{"compound": "ScAl₂H₉O₉", "space_group": "P1̄", "system": "at 300 K", "method": "ML-r2SCAN", "lattice heat diffusivity [mm²/s]": 2.25}
{"compound": "HoNi₄Zn", "space_group": "F4̄3m", "method": "ML-r2SCAN", "−Re(ε)/Im(ε) at a wavelength of 633 nm": 0.65}
{"compound": "NiPt(BO₃)₂", "space_group": "P1̄", "method": "ML-r2SCAN+U shifted to the HSE06 gap", "long-wavelength refractive-index anisotropy": 0.171}
{"compound": "Mg₃Zr₂In₃", "space_group": "Pmmm", "method": "ML-r2SCAN", "cohesive energy of the solid [eV/atom]": 3.29}
{"compound": "Mg₂TiSe₄", "space_group": "I4̄2m", "method": "ML-r2SCAN+rVV10", "splitting between the lowest and second-lowest conduction bands [eV]": 0.10}
{"compound": "CsAs₄O₆Br", "space_group": "P2₁/c", "method": "ML-r2SCAN+rVV10", "estimated lowest direct bandgap including spin-orbit interaction [eV]": 3.78}
{"compound": "Ce6AlP2Se3", "space_group": "C2/m", "method": "ML-r2SCAN", "CIELAB lightness": 60.5}
{"compound": "MgNp9Ni3Ag8Bi3", "space_group": "P4/mmm", "method": "ML-r2SCAN", "atomic volume [Å^3/atom]": 23.2}